{"compound": "Pd2Mo8AgIn2N3", "space_group": "C2, no. 5", "method": "ML-DFT-r2SCAN", "minimum principal-axis bare plasma energy ħω_p,min [eV]": 1.25}
{"compound": "Pd12InMg3", "space_group": "P4/mmm, no. 123", "method": "ML-DFT-r2SCAN", "minimum principal-axis bare plasma energy ħω_p,min [eV]": 4.81}
{"compound": "GaMg2La", "space_group": "Cmcm, no. 63", "method": "ML-DFT-r2SCAN", "minimum principal-axis bare plasma energy ħω_p,min [eV]": 1.76}
{"compound": "AgSe2", "space_group": "Cmmm, no. 65", "method": "ML-DFT-r2SCAN", "minimum principal-axis bare plasma energy ħω_p,min [eV]": 3.17}
{"compound": "BaMg2Zn3", "space_group": "P4/mmm", "method": "ML-DFT-r2SCAN", "minimum principal-axis bare plasma energy ħω_p,min [eV]": 3.82}
{"compound": "Pd2LaIn3", "space_group": "P4/mmm", "method": "ML-DFT-r2SCAN", "minimum principal-axis bare plasma energy ħω_p,min [eV]": 3.92}
{"compound": "Au6NiBe13MnBa", "space_group": "Pm, no. 6", "method": "ML-DFT-r2SCAN", "minimum principal-axis bare plasma energy ħω_p,min [eV]": 1.90}
{"compound": "Fe4N2F", "space_group": "R-3m, no. 166", "method": "ML-r2SCAN+rVV10", "minimum principal-axis bare plasma energy ħω_p,min [eV]": 1.13}
{"compound": "Mg2Zr3Mn2Co3S14", "space_group": "I-43m", "method": "ML-DFT-r2SCAN", "minimum principal-axis bare plasma energy ħω_p,min [eV]": 0.87}
{"compound": "PtNi6", "space_group": "R-3m, no. 166", "method": "ML-DFT-r2SCAN", "minimum principal-axis bare plasma energy ħω_p,min [eV]": 5.88}
{"compound": "Sc4GaSbN2", "space_group": "P-6m2", "method": "ML-DFT-r2SCAN", "minimum principal-axis bare plasma energy ħω_p,min [eV]": 1.48}
{"compound": "AlCu2Y", "space_group": "P6_3/mmc, no. 194", "method": "ML-DFT-r2SCAN", "minimum principal-axis bare plasma energy ħω_p,min [eV]": 3.80}